# Neural-network predictions for known or invented materials (not first-principles results)

| formula | space group | case | method | result |
|---|---|---|---|---|
| Ta<sub>2</sub>Cu<sub>3</sub>O<sub>8</sub> | P-1, No. 2 | calculated at 300 K | ML-r2SCAN | isotopically pure lattice thermal conductivity 7 W/(m K) |
| ordered MgTe<sub>0.5</sub>S<sub>0.5</sub> | I-42d, No. 122 | - | ML-r2SCAN | mean lattice thermal conductivity with one isotope of each element at 300 K by the Boltzmann equation in r2SCAN 9 W/(m K) |
| PbV<sub>3</sub>Al<sub>5</sub>O<sub>16</sub> | Cm, No. 8 | - | ML-r2SCAN | mean lattice thermal conductivity with one isotope of each element at 300 K by the Boltzmann equation in r2SCAN 3 W/(m K) |
| AlTcSi<sub>3</sub> | P-4c2, No. 116 | - | ML-r2SCAN | mean lattice thermal conductivity with one isotope of each element at 300 K by the Boltzmann equation in r2SCAN 7 W/(m K) |